Machine-learning estimates, not calculations

When barium interstitial migration in polar orthorhombic HfO2 (q = +2) is calculated with ML-estimated DFT (r2SCAN), the migration barrier is 1.94 eV.